These calculated values have been blurred a little, so none is exact.

For a Mo₀.₅W₀.₅Te₂/In2Se3-oct heterobilayer (remark: unreliable, as it has next to no gap; this method failed a lab check: barrier for holes), the approximate r²SCAN+rVV10 with HSE06 band edges barrier height for holes going from In₂Se₃-oct to Mo₀.₅W₀.₅Te₂ is -1.6 eV.
Going by approximate r²SCAN+rVV10 with HSE06 band edges, the barrier height for holes going from TiNBr to In₂Se₃-oct for In2Se3-oct on TiNBr (remark: this method failed a lab check: barrier for holes) should be about -0.32 eV.
Using approximate r²SCAN+rVV10 with HSE06 band edges, we find that the barrier height for holes going from GeBi₂Te₄ to Bi₂Te₂S for a Bi₂Te₂S/GeBi₂Te₄ heterobilayer (remark: this method failed a lab check: barrier for holes) is 0.6 eV.
According to approximate r²SCAN+rVV10 with HSE06 band edges, the barrier height for holes going from SnS₂ to HfS₃ for HfS3 on SnS2 (remark: this method failed a lab check: barrier for holes) equals -0.18 eV.
The approximate r²SCAN+rVV10 with HSE06 band edges data give the barrier height for holes going from BiClTe to MoSi₂N₄ for a MoSi₂N₄/BiClTe heterobilayer (remark: this method failed a lab check: barrier for holes) as 0.02 eV.
Note on HfSe2 on MoSe2 (remark: this method failed a lab check: barrier for holes): barrier height for holes going from MoSe₂ to HfSe₂ with approximate r²SCAN+rVV10 with HSE06 band edges is 0.00 eV.
The table lists the approximate r²SCAN+rVV10 with HSE06 band edges barrier height for holes going from Bi₂Te₂S to HfS₃ for a HfS₃/Bi₂Te₂S heterobilayer (remark: this method failed a lab check: barrier for holes) as about 0.9 eV.
According to approximate r²SCAN+rVV10 with HSE06 band edges, the barrier height for holes going from GeSe to MoTeSe for a MoTeSe/GeSe heterobilayer (remark: this method failed a lab check: barrier for holes) equals about 1.0 eV.
Using approximate r²SCAN+rVV10 with HSE06 band edges, we find that the barrier height for holes going from PtSe₂ to PtSSe for a PtSSe/PtSe₂ heterobilayer (remark: this method failed a lab check: barrier for holes) is 0.0 eV.
The approximate r²SCAN+rVV10 with HSE06 band edges value of the barrier height for holes going from BN to YOBr for an YOBr/BN heterobilayer (remark: this method failed a lab check: barrier for holes) is 1.37 eV.
Within the approximate r²SCAN+rVV10 with HSE06 band edges approximation, the barrier height for holes going from In₂Se₃-up to ZrNI for a ZrNI/In2Se3-up heterobilayer (remark: unreliable, as it has next to no gap; this method failed a lab check: barrier for holes) takes the value about -1.2 eV.
What does approximate r²SCAN+rVV10 with HSE06 band edges give for the barrier height for holes going from GeSe to MoTe₂ of a MoTe₂/GeSe heterobilayer (remark: this method failed a lab check: barrier for holes)? 0.0 eV.
